These calculated values have been blurred a little, so none is exact

approximate HSE06 gives the In_Ga-P_N complex in alpha-GaN a binding energy of the complex formed via In_Ga(0) + P_N(+1) → In_Ga–P_N(+1) of -0.01 eV.
approximate HSE06 gives P on Si's site next to a vacancy of Si in zircon-type ZrSiO4 (remark: P_Si–v_Si can rearrange into a lower defect; v_Si(0) can rearrange into a lower defect; the host may rearrange around v_Si(0); v_Si can rearrange into a lower defect) a binding energy with pair and constituents neutral of 3.18 eV.
approximate HSE06 gives the 1NN complex of the H interstitial with the N-on-Se substitution in cubic ZnSe a binding energy of the 0 complex of 1.94 eV.
approximate HSE06 predicts that the C_Si-Ge_Si pair in α-quartz SiO2 (P3221) has an energy lowering upon pairing, C_Si(+1) + Ge_Si(0) → C_Si–Ge_Si(+1) of 0.44 eV.
approximate HSE06 predicts that the Au_Si-H_i complex in Si-I has a binding energy (positive if they attract) (Au_Si(0) + H_i(+1) → Au_Si–H_i(+1)) of 0.53 eV.
approximate HSE06 predicts that the Ta_Hf substitutional defect and one La atom in place of a host Zr atom side by side in Hf0.5Zr0.5O2 in hafnia's polar orthorhombic form, with Hf and Zr in alternate (001) planes (remark: some electrons of La_Zr–Ta_Hf(-4) may be the host's own; some electrons of Ta_Hf(-3) may be the host's own) has a binding energy (positive if they attract) (La_Zr(-1) + Ta_Hf(-3) → La_Zr–Ta_Hf(-4)) of -0.23 eV.
approximate HSE06 gives a complex of S at a C site and a C atom at an interstitial site in 4H-SiC (remark: S_C–C_i(-1) has rearranged away from the named sites) an energy lowering upon pairing, S_C(0) + C_i(-1) → S_C–C_i(-1) of 2.9 eV.
approximate HSE06 predicts that the F_O-Ga_Al complex in θ-Al2O3 has an energy gain upon F_O(+1) + Ga_Al(0) → F_O–Ga_Al(+1) of -0.14 eV.
approximate HSE06 gives a complex of a sodium atom occupying a cadmium site and a vacancy on the cadmium site in zinc-blende CdTe a neutral-state association energy of 0.53 eV.
approximate HSE06 predicts that the O monovacancy and F on the O sublattice side by side in wurtzite BeO has a binding energy (positive if they attract) (F_O(-1) + v_O(0) → F_O–v_O(-1)) of 1.12 eV.
approximate HSE06 gives a complex of sodium at a zinc site and sodium at a zinc site in wurtzite ZnO (remark: a level of Na_Zn may be missing) a binding energy of the complex formed via Na_Zn(-1) + Na_Zn(-1) → Na_Zn–Na_Zn(-2) of -0.38 eV.